Every entry in this file is a machine-learned estimate of what the listed functional would return, not a calculated or measured result. Some random noise has been added.

The short answer is that the ML-estimated DFT-r2SCAN segregation energy for an extra W atom between lattice sites at an interface site in the Mo3Ge/Si (001) stack (remark: an idealized interface) is -2.85 eV.
The ML-estimated DFT-r2SCAN value of the interfacial work of separation (both surfaces relaxed, impurity retained by the one that binds it more strongly) for the Nb (110)-on-LiF (110) (rock salt structure) interface carrying 7.5 C atoms per square nanometre (remark: not checked against measurements) is about 1.0 J m-2.
Going by ML-estimated DFT-HSE06, the binding energy (positive = bound) for neutral pair from neutral constituents for Li on the Zn site paired with Li on the Zn site in wurtzite ZnO (P6₃mc) should be 0.4 eV.
Turning to an extra Cl atom on the monolayer and a single Ge atom replacing Te on neighbouring sites in 1L-MoTe2, the ML-estimated DFT-HSE06 pair binding energy (energy of the isolated neutral defects minus that of the neutral pair) amounts to about 2.3 eV.
The predicted pair binding energy (neutral defects, positive means attraction) for In on Si's site next to Zr on Ge's site in zinc-blende SiGe (F-43m, an ordered alloy), using ML-estimated DFT-HSE06, is about 0.4 eV.
In the case of the (Si<sub>S</sub>–H<sub>i</sub>) defect complex in cubic zinc sulfide, the binding energy of the complex (neutral pair from neutral constituents, positive if bound) from ML-estimated DFT-HSE06 is 3.69 eV.
The value we adopt for the ML-estimated DFT-r2SCAN best-site segregation energy of the Mg-on-Si substitution where LaSn3 meets Si (110) (remark: an idealized interface) is about -3.12 eV.
The ML-estimated DFT-r2SCAN segregation energy (energy change on moving the dopant from inside the semiconductor to its most stable interface site) for substitutional Al placed at the ZrGa-on-Si (110) interface (remark: an idealized interface) is -1.5 eV.
The ML-estimated DFT-r2SCAN prediction for the work of separation of the Au (001)/CaMoO4 (001) (scheelite structure) boundary decorated with H at 11.1 atoms per nm² (remark: not checked against measurements) is about 0.0 J m-2.
